- Y2NiRh4P3 (space group P-4m2): ML-DFT-r2SCAN width of the hyperbolic region 0.00 eV
- Zr9Al14CuSi7 (space group P4/mmm): ML-DFT-r2SCAN width of the hyperbolic region 0.00 eV